Surrogate-model predictions

Within ML-hybrid DFT (HSE06), a Mn–B defect pair (Mn<sub>i</sub>–B<sub>Al</sub>) in sapphire (alumina) is found to have a pair binding energy (positive if bound) for B<sub>Al</sub><sup>2-</sup> + Mn<sub>i</sub><sup>1-</sup> → (B<sub>Al</sub>–Mn<sub>i</sub>)<sup>3-</sup> of 1.7 eV.
Interstitial Hf (Hf<sub>i</sub>) diffusion in zirconium silicate (space group No. 141) (zircon-type, charge state +2) was studied in surrogate DFT (r2SCAN), where its migration barrier equals 0.62 eV.
Within ML-hybrid DFT (HSE06), Mn on Al's site next to S on N's site in wurtzite AlN (space group P63mc) is found to have a pair binding energy (positive if bound) for Fermi energy at the valence band edge of -0.88 eV.
A Si–Mg defect pair (Si<sub>Hf</sub>–Mg<sub>Zr</sub>) in HZO (space group No. 7) (modeled as an ordered alloy) was studied in surrogate hybrid DFT (HSE06), where its pair binding energy (positive if bound) for neutral defects equals 1.31 eV.
Interstitial Cr (Cr<sub>i</sub>) diffusion in lanthanum aluminate (space group No. 167) (rhombohedral, charge state +2) was studied in surrogate hybrid DFT (HSE06), where its migration barrier equals 1.65 eV.
Mg on Si's site next to S on C's site in 4H-SiC (space group P63mc) was studied in ML-predicted hybrid DFT (HSE06), where its pair binding energy (positive if bound) for neutral defects equals 6.18 eV.
A Fe–Sn defect pair (Fe<sub>i</sub>–Sn<sub>Si</sub>) in silicon-I was studied in surrogate hybrid DFT (HSE06), where its pair binding energy (positive if bound) for Sn<sub>Si</sub><sup>0</sup> + Fe<sub>i</sub><sup>0</sup> → (Sn<sub>Si</sub>–Fe<sub>i</sub>)<sup>0</sup> equals -0.01 eV.
Within ML-hybrid DFT (HSE06), a Ga–Al defect pair (Ga<sub>O</sub>–Al<sub>In</sub>) in bixbyite indium oxide (space group No. 206) is found to have a pair binding energy (positive if bound) for Fermi energy at the conduction band edge of 0.43 eV.
Within ML-estimated hybrid DFT (HSE06), P on In's site next to interstitial K in zinc-blende InP (space group F-43m) is found to have a pair binding energy (positive if bound) for Fermi energy at the conduction band edge of 0.47 eV.
A Na–Be defect pair (Na<sub>Hf</sub>–Be<sub>Hf</sub>) in baddeleyite-type hafnium oxide was studied in ML-estimated hybrid DFT (HSE06) (remark: shallow levels aren't counted), where its trap depth E<sub>c</sub> − E<sub>t</sub> (3-/5-) equals 3.11 eV.
Vacancy-assisted diffusion of substitutional Cu on Ga sites in gallium oxide (space group No. 12) (β-phase, charge state -4) was studied in ML-predicted hybrid DFT (HSE06), where its migration barrier equals 1.98 eV.
A Hf–C defect pair (Hf<sub>Si</sub>–C<sub>Si</sub>) in sinoite (disilicon dinitride oxide) was studied in ML-estimated hybrid DFT (HSE06), where its pair binding energy (positive if bound) for Fermi energy at mid-gap equals 0.64 eV.
A Ni–Ge defect pair (Ni<sub>i</sub>–Ge<sub>C</sub>) in carbon (space group No. 227) was studied in ML-estimated hybrid DFT (HSE06), where its pair binding energy (positive if bound) for Ge<sub>C</sub><sup>0</sup> + Ni<sub>i</sub><sup>1-</sup> → (Ge<sub>C</sub>–Ni<sub>i</sub>)<sup>1-</sup> equals 0.63 eV.
A Ge–Cl defect pair (Ge<sub>W</sub>–Cl<sub>Se</sub>) in 2H-tungsten diselenide (space group No. 194) was studied in surrogate hybrid DFT (HSE06), where its pair binding energy (positive if bound) for Cl<sub>Se</sub><sup>1+</sup> + Ge<sub>W</sub><sup>2-</sup> → (Cl<sub>Se</sub>–Ge<sub>W</sub>)<sup>1-</sup> equals 1.3 eV.
Within ML-hybrid DFT (HSE06), a Be–O defect pair (Be<sub>i</sub>–O<sub>Ge</sub>) in argutite (germanium dioxide) is found to have a pair binding energy (positive if bound) for O<sub>Ge</sub><sup>1+</sup> + Be<sub>i</sub><sup>2+</sup> → (O<sub>Ge</sub>–Be<sub>i</sub>)<sup>3+</sup> of 0.39 eV.
Fe on Ce's site next to a vacancy of O in ceria (CeO2) (space group Fm-3m) was studied in ML-estimated hybrid DFT (HSE06) (remark: shallow levels aren't counted), where its trap level E<sub>t</sub> − E<sub>v</sub> (1+/0) equals 2.14 eV.
Within ML-predicted hybrid DFT (HSE06), a P–Ti defect pair (P<sub>i</sub>–Ti<sub>Ga</sub>) in cubic gallium phosphide (remark: shallow levels aren't counted) is found to have a trap level E<sub>t</sub> − E<sub>v</sub> (1-/2-) of 2.21 eV.
Interstitial Ta (Ta<sub>i</sub>) diffusion in zirconia (space group No. 14) (monoclinic, charge state +1) was studied in ML-estimated hybrid DFT (HSE06), where its migration barrier equals 2.73 eV.
Within ML-hybrid DFT (HSE06), a Na–Te defect pair (Na<sub>i</sub>–Te<sub>O</sub>) in quartz (silica) (space group No. 154) (remark: shallow levels aren't counted) is found to have a trap level E<sub>t</sub> − E<sub>v</sub> (3+/1+) of 0.52 eV.
A vacancy–K defect pair (V<sub>Be</sub>–K<sub>Be</sub>) in bromellite (beryllium oxide) was studied in ML-predicted hybrid DFT (HSE06), where its pair binding energy (positive if bound) for K<sub>Be</sub><sup>1-</sup> + V<sub>Be</sub><sup>1-</sup> → (K<sub>Be</sub>–V<sub>Be</sub>)<sup>2-</sup> equals 1.43 eV.
Within estimated hybrid DFT (HSE06), a C–Bi defect pair (C<sub>i</sub>–Bi<sub>Ge</sub>) in diamond-cubic germanium (remark: shallow levels aren't counted) is found to have a trap level E<sub>t</sub> − E<sub>v</sub> (0/1-) of 0.63 eV.
Vanadium at an interstitial site complexed with a S vacancy in 2H-tungsten disulfide (space group No. 194) was studied in ML-estimated hybrid DFT (HSE06), where its pair binding energy (positive if bound) for V<sub>S</sub><sup>1-</sup> + vanadium<sub>i</sub><sup>0</sup> → (V<sub>S</sub>–vanadium<sub>i</sub>)<sup>1-</sup> equals 1.82 eV.
Vacancy-assisted diffusion of substitutional Si on Ga sites in gallium antimonide (space group No. 216) (zinc-blende, charge state 0) was studied in ML-DFT (r2SCAN), where its migration barrier equals 1.69 eV.
Within surrogate hybrid DFT (HSE06), S on O's site next to Sc on Sn's site in rutile SnO2 (space group P42/mnm) (remark: shallow levels aren't counted) is found to have a trap level E<sub>t</sub> − E<sub>v</sub> (3+/1+) of 1.38 eV.